Estimated by a model fitted to DFT

P4_2/mnm MgF2(100) covered by I-42d CdSnAs2(101); ML-r2SCAN+rVV10; interfacial work of separation: 0.3 J m-2
P6_3/mmc LiO(10-10) covered by P6_3/mmc ZrNi3(0001); ML-r2SCAN+rVV10 (remark: this method failed a lab check: work of separation); interfacial work of separation: 1.09 J m-2
Fd-3m MgCu2(110) covered by I-4 Ni3P(110); ML-r2SCAN+rVV10; interfacial work of separation: 3.01 J m-2
Cu(001)/CaF2(110) interface; ML-r2SCAN+rVV10 (remark: this method failed a lab check: a work of adhesion's change between two substrates); interfacial work of separation: 0.53 J m-2
Fd-3m MgRh2O4(111) on P63mc AlN(10-10); ML-r2SCAN+rVV10; interfacial work of separation: 2.55 J m-2
K(110)/anatase-structured TiO2(001) interface; ML-r2SCAN+rVV10 (remark: this method failed a lab check: a work of adhesion's change between two substrates); interfacial work of separation: 1.23 J m-2
I-42m Cu2CdGeSe4(001) covered by P4/nmm PaAs2(001); ML-r2SCAN+rVV10 (remark: this method failed a lab check: work of separation); interfacial work of separation: 1.17 J m-2
I4_1/a CaZnF4(001) covered by Cmcm ScGe2(010); ML-r2SCAN+rVV10 (remark: this method failed a lab check: work of separation); interfacial work of separation: 1.39 J m-2
P-3m1 Ni2In3(10-10) covered by P4_2/mnm IrO2(101); ML-r2SCAN+rVV10; interfacial work of separation: 2.45 J m-2
R-3m Sb(0001) on Pnma Ir2Si(010); ML-r2SCAN+rVV10; interfacial work of separation: 1.63 J m-2
Fm-3m La(100) covered by Cmcm ScSi(010); ML-r2SCAN+rVV10; interfacial work of separation: 1.93 J m-2
P6_3/mcm Sc5Si3(0001) covered by P6_3/mmc Zn(0001); ML-r2SCAN+rVV10; interfacial work of separation: 2.32 J m-2